Estimates for ideal, clean interfaces

ML-r2SCAN+rVV10 gives a film of CuGaO2(01-12) on InP(110) an interfacial work of separation of 0.64 J/m^2.